- NiRa2GeO6 (P23): ML-r²SCAN+U log moment slope with log volume 0.95